Estimated by a model fitted to DFT

[ML-predicted HSE06] zircon-type ZrSiO4, cobalt–beryllium defect pair (Co_i–Be_Si) (remark: shallow levels aren't counted): charge-state transition level (2-/-) referenced to the VBM = 6.29 eV
[surrogate HSE06] HfZrO4 in Pc, In on Hf's site next to Sr on Hf's site, an ordered alloy (remark: shallow levels aren't counted): charge-state transition level (0/+) referenced to the VBM = 0.61 eV
[estimated HSE06] alpha-quartz SiO2, lithium–fluorine defect pair (Li_i–F_O) (remark: shallow levels aren't counted): charge-state transition level (0/2+) referenced to the VBM = 3.75 eV
[ML-HSE06] bixbyite In2O3 in Ia-3, vacancy–iodine defect pair (v_In–I_O) (remark: shallow levels aren't counted): charge-state transition level (2+/3+) referenced to the VBM = 0.47 eV
[ML-predicted HSE06] wurtzite GaN in P63mc, oxygen–phosphorus defect pair (O_i–P_N) (remark: shallow levels aren't counted): charge-state transition level (0/2+) referenced to the VBM = 0.98 eV
[ML-predicted HSE06] diamond-cubic Ge, manganese–sulfur defect pair (Mn_i–S_Ge) (remark: shallow levels aren't counted): charge-state transition level (0/+) referenced to the VBM = 0.72 eV
[surrogate HSE06] 4H-SiC, nitrogen–bismuth defect pair (N_Si–Bi_Si) (remark: shallow levels aren't counted): charge-state transition level (0/+) referenced to the VBM = 1.73 eV
[ML-HSE06] beta-Si3N4 in P63/m, Re on Si's site next to Te on N's site (remark: shallow levels aren't counted): charge-state transition level (2+/3+) referenced to the VBM = 0.26 eV
[ML-HSE06] ZnTe in F-43m, gallium–aluminum defect pair (Ga_Zn–Al_Zn) (remark: shallow levels aren't counted): charge-state transition level (0/2+) referenced to the VBM = 1.74 eV
[surrogate HSE06] wurtzite AlN in P63mc, vacancy–aluminum defect pair (v_Al–Al_N) (remark: shallow levels aren't counted): charge-state transition level (4+/5+) referenced to the VBM = 0.41 eV
[surrogate HSE06] HfO2 in Pca21, N on O's site next to Te on O's site (remark: shallow levels aren't counted): charge-state transition level (3-/-) referenced to the VBM = 5.78 eV
[ML-HSE06] BN in F-43m, chromium–vacancy defect pair (Cr_i–v_B) (remark: shallow levels aren't counted): charge-state transition level (-/0) referenced to the VBM = 2.67 eV
[ML-HSE06] zinc-blende SiGe, chromium interstitial defect neighboring silicon-site vanadium, an ordered alloy (remark: shallow levels aren't counted): charge-state transition level (-/0) referenced to the VBM = 1.08 eV
[estimated HSE06] diamond (C), phosphorus–cobalt defect pair (P_C–Co_C) (remark: shallow levels aren't counted): charge-state transition level (+/2+) referenced to the VBM = 0.32 eV
[ML-HSE06] hexagonal La2O3, titanium–scandium defect pair (Ti_La–Sc_La) (remark: shallow levels aren't counted): charge-state transition level (+/2+) referenced to the VBM = 0.5 eV
[ML-HSE06] rutile SnO2, zirconium–gallium defect pair (Zr_Sn–Ga_Sn) (remark: shallow levels aren't counted): charge-state transition level (-/0) referenced to the VBM = 0.86 eV
[ML-estimated HSE06] alpha-Al2O3 in R-3c, Mg on Al's site next to Sc on Al's site (remark: shallow levels aren't counted): charge-state transition level (-/0) referenced to the VBM = 0.89 eV
[ML-estimated HSE06] cubic GaAs, scandium–potassium defect pair (Sc_Ga–K_Ga) (remark: shallow levels aren't counted): charge-state transition level (-/0) referenced to the VBM = 0.48 eV
[ML-predicted HSE06] β-Ga2O3, zinc–scandium defect pair (Zn_Ga–Sc_Ga) (remark: shallow levels aren't counted): charge-state transition level (-/0) referenced to the VBM = 0.98 eV
[ML-HSE06] Si-I, platinum–gold defect pair (Pt_Si–Au_Si) (remark: shallow levels aren't counted): charge-state transition level (0/+) referenced to the VBM = 0.31 eV
[ML-HSE06] MgO in Fm-3m, C on O's site next to Y on Mg's site (remark: shallow levels aren't counted): charge-state transition level (0/+) referenced to the VBM = 2.74 eV
[estimated HSE06] HfSiO4 in I41/amd, P on Hf's site next to S on O's site (remark: shallow levels aren't counted): charge-state transition level (3+/5+) referenced to the VBM = 0.5 eV
[ML-predicted HSE06] cubic Y2O3, beryllium–aluminum defect pair (Be_Y–Al_Y) (remark: shallow levels aren't counted): charge-state transition level (3-/-) referenced to the VBM = 5.52 eV
[ML-HSE06] InGaZnO4 in P2/m, B on Ga's site next to La on Ga's site, an ordered alloy (remark: shallow levels aren't counted): charge-state transition level (+/2+) referenced to the VBM = 0.07 eV
[ML-estimated HSE06] rhombohedral perovskite LaAlO3, antimony–carbon defect pair (Sb_Al–C_O) (remark: shallow levels aren't counted): charge-state transition level (0/+) referenced to the VBM = 2.81 eV
[surrogate HSE06] monoclinic ZrO2 in P21/c, vacancy of O next to interstitial F (remark: shallow levels aren't counted): charge-state transition level (+/2+) referenced to the VBM = 0.55 eV
[surrogate HSE06] cubic InP in F-43m, barium–arsenic defect pair (Ba_In–As_In) (remark: shallow levels aren't counted): charge-state transition level (-/0) referenced to the VBM = 1.12 eV
[ML-predicted HSE06] zinc-blende GaP in F-43m, potassium–tin defect pair (K_i–Sn_Ga) (remark: shallow levels aren't counted): charge-state transition level (0/2+) referenced to the VBM = 2.1 eV
[ML-predicted HSE06] wurtzite ZnO in P63mc, Be on Zn's site next to interstitial O (remark: shallow levels aren't counted): charge-state transition level (+/2+) referenced to the VBM = 0.28 eV
[ML-estimated HSE06] 2H-MoS2, nitrogen–arsenic defect pair (N_S–As_S) (remark: shallow levels aren't counted): charge-state transition level (2-/-) referenced to the VBM = 0.72 eV